A fitted model's guesses for materials that may not exist (not first-principles results):

When BiSc2LaO6 [C2/m] is calculated with ML-DFT-r2SCAN, the highest infrared intensity among the vibrational modes is 1658 km/mol.

We ran ML-DFT-r2SCAN on PdAg2In12CaLi10 [Immm] and found that its figure of merit ρ_0λ is 21 ×10⁻¹⁶ Ω m².